crystal; functional; remark; work of separation [J/m²]
NaHF2(01-12) on a CuInS2(101) substrate; ML-r²SCAN+rVV10; this method failed a lab check; 0.34